Machine-learning estimates, not calculations

Formula, System, Method, Remark, Transition level above valence band (+1/-1) [eV]
A-lanthanum oxide, complex of a P-for-La substitution and the vanadium interstitial, ML-predicted hybrid DFT (HSE06), shallow levels aren't counted, 3.98